Approximate values from a learned model for possibly hypothetical materials (not first-principles results).

We ran ML-r2SCAN on neutral V_Ni in monoclinic Co3Ni7Pd6W2 (C2/m) (Ni-rich regime) and found that its formation energy E_f is 1.4 eV. When neutral V_Se in rhombohedral NaSe8Ti6 (R-3) (Se-rich regime) is calculated with ML-r2SCAN, the formation energy E_f is 3.7 eV. We ran ML-r2SCAN on a neutral Bi vacancy in Bi2(CrO4)3 (C2/c) (Bi-rich) and found that its formation energy E_f is 7.5 eV. When neutral V_Ru in tetragonal Ga4Ru3 (P4/mmm) (Ru-rich regime) is calculated with ML-r2SCAN, the formation energy E_f is 0.6 eV. When neutral V_Zn in orthorhombic AgCa2Zn7 (Amm2) (Zn-rich regime) is calculated with ML-r2SCAN+rVV10, the formation energy E_f is 0.7 eV. When a neutral Ca vacancy in Ca2LaSi4 (Immm) (Ca-rich) is calculated with ML-r2SCAN, the formation energy E_f is 2.3 eV. We ran ML-r2SCAN on a neutral N vacancy in W4ZnN2 (Cmcm) (N-rich) and found that its formation energy E_f is 1.1 eV. When a neutral O vacancy in AcAg3Al4O12 (Im-3) (O-rich) is calculated with ML-r2SCAN, the formation energy E_f is 2.6 eV. We ran ML-r2SCAN on neutral V_O in monoclinic Cd3O4Rb2 (Cm) (O-rich regime) and found that its formation energy E_f is 2.5 eV. When neutral V_S in rhombohedral CdSSe4Zn4 (R3m) (S-rich regime) is calculated with ML-r2SCAN+rVV10, the formation energy E_f is 3.0 eV. When neutral V_Se in monoclinic GeMoSe5 (P21) (Se-rich regime) is calculated with ML-r2SCAN, the formation energy E_f is 1.3 eV. We ran ML-r2SCAN+rVV10 on neutral V_Te in monoclinic GeTe4Y4 (C2/m) (Te-rich regime) and found that its formation energy E_f is 3.6 eV. We ran ML-r2SCAN on a neutral Sc vacancy in ScAlBi (I41md) (Sc-rich) and found that its formation energy E_f is 1.6 eV. We ran ML-r2SCAN+rVV10 on neutral V_Se in monoclinic silicon diselenide (P21/c) (Se-rich regime) and found that its formation energy E_f is 2.0 eV. We ran ML-r2SCAN+rVV10 on neutral V_Cu in triclinic Cu5In17Te28 (P1) (Cu-rich regime) and found that its formation energy E_f is 0.3 eV. When neutral V_Au in rhombohedral Al3AuO6 (R-3) (Au-rich regime) is calculated with ML-r2SCAN, the formation energy E_f is 4.2 eV. We ran ML-r2SCAN on a neutral Se vacancy in LaY7Se20O52 (P-1) (Se-rich) and found that its formation energy E_f is 3.5 eV. We ran ML-r2SCAN on neutral V_C in monoclinic C4Hf2Ti3 (C2/m) (C-rich regime) and found that its formation energy E_f is 2.0 eV. When neutral V_Mg in tetragonal MgNi5Sb (P4/mmm) (Mg-rich regime) is calculated with ML-r2SCAN, the formation energy E_f is 2.3 eV. When a neutral O vacancy in Y4AlSiO8N (P21/c) (O-rich) is calculated with ML-HSE06, the formation energy E_f is 6.2 eV. We ran ML-r2SCAN+rVV10 on a neutral Re vacancy in Re (Im-3m) (Re-rich) and found that its formation energy E_f is 2.9 eV. We ran ML-r2SCAN+U on neutral Vac_Rb in monoclinic O8Rb2V3 (C2/m) (Rb-rich regime) and found that its formation energy E_f is 3.4 eV. We ran ML-r2SCAN+U on neutral V_Mg in tetragonal MgNb2O4 (I41/a) (Mg-rich regime) and found that its formation energy E_f is 3.5 eV. We ran ML-r2SCAN on neutral Vac_Ba in trigonal BaO8V2Zr (P-3m1) (Ba-rich regime) and found that its formation energy E_f is 11.2 eV. We ran ML-r2SCAN on neutral V_Pt in monoclinic O8Pt3Ra2 (C2/m) (Pt-rich regime) and found that its formation energy E_f is 3.1 eV. When neutral V_Sr in rhombohedral Hf7O16Sr2 (R-3) (Sr-rich regime) is calculated with ML-r2SCAN, the formation energy E_f is 9.5 eV. We ran ML-r2SCAN on a neutral Sc vacancy in Sc7Pd2Te2 (Imm2) (Sc-rich) and found that its formation energy E_f is 1.5 eV. We ran ML-r2SCAN on neutral V_S in monoclinic HPS3Tl (C2/m) (S-rich regime) and found that its formation energy E_f is 0.9 eV. When neutral Vac_Rh in monoclinic PtRhTaV (Cm) (Rh-rich regime) is calculated with ML-r2SCAN, the formation energy E_f is 3.0 eV. When a neutral H vacancy in Sr3Pd4H12 (P-6m2) (H-rich) is calculated with ML-r2SCAN, the formation energy E_f is 0.1 eV. We ran ML-r2SCAN on neutral V_Y in monoclinic Co2NbY2 (C2/m) (Y-rich regime) and found that its formation energy E_f is 2.9 eV. We ran ML-r2SCAN+rVV10 on neutral V_Li in monoclinic Ge4Li6Te13Ti (Cc) (Li-rich regime) and found that its formation energy E_f is 2.3 eV.